Estimates only: a machine-learned model predicted what each named method would give, and no value below is a calculation or measurement. Some random noise has been added.

Note on Ti<sub>i</sub>–Cl<sub>i</sub> in hafnium(IV) silicate (I4<sub>1</sub>/amd): binding energy (positive if they attract) (between neutral defects) with ML-estimated HSE06 is 6.2 eV.
System: substitutional Sc on the Si site complexed with an interstitial Pd atom (Sc_Si–Pd_i) in zirconium(IV) silicate (ZrSiO4) (I4_1/amd); functional: ML-estimated HSE06; complex binding energy (neutral pair from neutral constituents, > 0 is attractive): 5.7 eV.
The association energy (energy released on pairing) for neutral pair from neutral constituents obtained with ML-estimated HSE06 for the complex formed by a bismuth substitutional on boron and a fluorine substitutional on nitrogen in BN (F-43m) is about 1.80 eV.
With ML-estimated HSE06, the binding energy (positive if they attract) (between neutral defects) for F on O's site next to Mn on In's site in bixbyite In2O3 (Ia-3) is about 0.0 eV.
In this work, the pair binding energy (neutral charge states, negative if unbound) for the 1NN complex of one phosphorus atom in place of a host W atom with lithium at a site normally held by W in ML WSe₂ at the ML-estimated HSE06 level is about 1.0 eV.
